A fitted model's guesses for real and hypothetical materials:

[ML-r²SCAN] Ga₂InTi₅ (I4/mcm): predicted band gap = 0.00 eV
[ML-r²SCAN with hybrid band edges] a-Ti₀.₈Hf₀.₂O₂/Ge interface (remark: a learned potential made the glass; this method failed a lab check): electron barrier = 1.26 eV
[ML-r²SCAN] GaCu₄La₂Ge₃ (P-4m2): plasma frequency = 4.62 eV
[ML-r²SCAN] MoTeS(10-11) surface (R3m): surface energy = 0.69 J/m2
[ML-r²SCAN+rVV10] Ti₂CCl₂–monolayer SnSe₂ interface: unrelaxed work of separation = 0.23 J/m²
[ML-r²SCAN] NiCuGeO₄(001) surface (Pnma): adsorption energy of OH by r2SCAN = 0.98 eV
[ML-r²SCAN] Al(N3)3 (Pm-3m), C on N's site (remark: further charges may be stable): transition level above valence band (0/-1) = 1.96 eV
[ML-r²SCAN] CrO₃ (P-1): electronic permittivity = 3.94
[ML-r²SCAN] LaSi2N3H2 (P-1): electronic permittivity by r2SCAN = 4.74
[ML-r²SCAN+rVV10] YFCl₂ (P6₃/mmc): electron effective mass = 1.42 m_e
[ML-r²SCAN+rVV10] CaRb₂SbCl (C2): electron effective mass = 0.33 m_e
[ML-r²SCAN] CaHfS₃O₁₂ (R3c): electronic permittivity = 2.42